Machine-learning estimates, not calculations

Within ML-predicted r²SCAN+rVV10, P-43m Cu3TaSe4(110) on Pnma LaRhO3(001) is found to have an ideal work of separation of 1.39 J/m^2.
the cubic Co<sub>2</sub>MnSi(111)/cubic Au(100) interface was studied in ML-predicted r²SCAN+rVV10, where its ideal work of separation equals 3.14 J/m^2.
Within ML-predicted r²SCAN+rVV10, the tetragonal NbP(101)/orthorhombic NiSi(001) interface is found to have an ideal work of separation of 3.01 J/m^2.
Within ML-predicted r²SCAN+rVV10, the cubic VTc(110)/hexagonal Pd<sub>2</sub>Si(11-21) interface is found to have an ideal work of separation of 4.04 J/m^2.
the cubic Ti<sub>3</sub>InN(100)/cubic Mo<sub>3</sub>Ga(110) interface was studied in ML-predicted r²SCAN+rVV10, where its ideal work of separation equals 4 J/m^2.
the hexagonal NbSe<sub>2</sub>(0001)/trigonal InSiTe<sub>3</sub>(0001) interface was studied in ML-predicted r²SCAN+rVV10 (remark: this method failed a lab check: work of separation), where its ideal work of separation equals 0.33 J/m^2.
Within ML-predicted r²SCAN+rVV10, P-3m1 Sc2C(0001) on Pm-3m NdCd(100) is found to have an ideal work of separation of 2.17 J/m^2.
the cubic TiRu(100)/tetragonal SrS<sub>2</sub>(001) interface was studied in ML-predicted r²SCAN+rVV10 (remark: this method failed a lab check: work of separation), where its ideal work of separation equals 3.24 J/m^2.
the hexagonal Cr<sub>2</sub>AlC(0001)/trigonal Ti<sub>6</sub>O(0001) interface was studied in ML-predicted r²SCAN+rVV10, where its ideal work of separation equals 5.35 J/m^2.
Within ML-predicted r²SCAN+rVV10, Y(0001)/Ga-terminated Ti<sub>2</sub>GaC(0001) (remark: this method has passed no lab check, and failed one on pairs that react) is found to have an ideal work of separation of 3.2 J/m^2.
Within ML-predicted r²SCAN+rVV10, Rh(001)/Nb<sub>2</sub>C(01−11) (remark: this method has passed no lab check, and failed one on pairs that react) is found to have an ideal work of separation of 4.9 J/m^2.
Within ML-predicted r²SCAN+rVV10, P-6m2 ZrTe(10-10) on P4/nmm LaCuOS(001) (remark: this method failed a lab check: work of separation) is found to have an ideal work of separation of 1.14 J/m^2.
the orthorhombic IrGe(001)/rhombohedral B<sub>6</sub>O(01-12) interface was studied in ML-predicted r²SCAN+rVV10 (remark: this method failed a lab check: work of separation), where its ideal work of separation equals 3.03 J/m^2.
Zr(0001) on La2SiO5(−101) (X1 oxyorthosilicate structure) was studied in ML-predicted r²SCAN+rVV10 (remark: this method failed a lab check: a work of adhesion's change between two substrates), where its ideal work of separation equals 1.65 J/m^2.
Within ML-predicted r²SCAN+rVV10, the tetragonal Sn(100)/orthorhombic Li<sub>2</sub>PdO<sub>2</sub>(011) interface (remark: this method failed a lab check: work of separation) is found to have an ideal work of separation of 0.57 J/m^2.
Within ML-predicted r²SCAN+rVV10, the rhombohedral Ni<sub>3</sub>Se<sub>2</sub>(10-11)/tetragonal ZnSb<sub>2</sub>O<sub>6</sub>(100) interface (remark: this method failed a lab check: work of separation) is found to have an ideal work of separation of 0.73 J/m^2.
the monoclinic Ta<sub>2</sub>Se<sub>3</sub>(10-1)/cubic NaF(100) interface was studied in ML-predicted r²SCAN+rVV10 (remark: this method failed a lab check: work of separation), where its ideal work of separation equals 0.27 J/m^2.
Pm-3n V3Sn(100) on I-4 ZnIn2Se4(001) was studied in ML-predicted r²SCAN+rVV10 (remark: this method failed a lab check: work of separation), where its ideal work of separation equals 2.33 J/m^2.
the hexagonal MoP(10-10)/tetragonal Bi<sub>2</sub>O<sub>2</sub>Se(101) interface was studied in ML-predicted r²SCAN+rVV10 (remark: this method failed a lab check: work of separation), where its ideal work of separation equals 0.86 J/m^2.
Al(001)/diamond-structured C(001) was studied in ML-predicted r²SCAN+rVV10 (remark: this method failed its lab check), where its ideal work of separation equals 2.72 J/m^2.
Within ML-predicted r²SCAN+rVV10, the orthorhombic YGe<sub>3</sub>(010)/cubic VH<sub>2</sub>(111) interface is found to have an ideal work of separation of 1.97 J/m^2.
P63/mmc TaS2(0001) on I-42m Cu2CdSiTe4(001) was studied in ML-predicted r²SCAN+rVV10 (remark: this method failed a lab check: work of separation), where its ideal work of separation equals 0.48 J/m^2.
the orthorhombic Ti<sub>3</sub>B<sub>4</sub>(001)/trigonal Ta<sub>2</sub>C(01-11) interface was studied in ML-predicted r²SCAN+rVV10, where its ideal work of separation equals 4.05 J/m^2.
Within ML-predicted r²SCAN+rVV10, the hexagonal Cd(10-11)/rhombohedral LiRhO<sub>2</sub>(10-14) interface (remark: this method failed a lab check: work of separation) is found to have an ideal work of separation of 1.6 J/m^2.
the orthorhombic Ir<sub>3</sub>Si<sub>4</sub>(100)/trigonal SrMg<sub>2</sub>Bi<sub>2</sub>(10-11) interface was studied in ML-predicted r²SCAN+rVV10 (remark: this method failed a lab check: work of separation), where its ideal work of separation equals 1.21 J/m^2.
Within ML-predicted r²SCAN+rVV10, the hexagonal Pd<sub>2</sub>Si(10-10)/cubic HfRu(110) interface is found to have an ideal work of separation of 3.99 J/m^2.
Within ML-predicted r²SCAN+rVV10, Pnma HfSi(110) on P-3m1 Mg3Nb6O11(11-20) (remark: this method failed a lab check: work of separation) is found to have an ideal work of separation of 1.94 J/m^2.
the tetragonal MnIr(110)/tetragonal Y<sub>2</sub>BiO<sub>2</sub>(101) interface was studied in ML-predicted r²SCAN+rVV10, where its ideal work of separation equals 1.99 J/m^2.
Within ML-predicted r²SCAN+rVV10, the cubic LaPt<sub>2</sub>(110)/cubic MgSc<sub>2</sub>S<sub>4</sub>(110) interface (remark: this method failed a lab check: work of separation) is found to have an ideal work of separation of 2 J/m^2.
Within ML-predicted r²SCAN+rVV10, the orthorhombic BiInO<sub>3</sub>(110)/orthorhombic Sr<sub>2</sub>Sn(001) interface is found to have an ideal work of separation of 1.71 J/m^2.
Within ML-predicted r²SCAN+rVV10, the hexagonal PtSb(10-10)/cubic ThO<sub>2</sub>(110) interface (remark: this method failed a lab check: work of separation) is found to have an ideal work of separation of 0.97 J/m^2.
P63/mcm Mn5Ge3(10-10) on P6/mmm SrAg5(0001) was studied in ML-predicted r²SCAN+rVV10, where its ideal work of separation equals 1.9 J/m^2.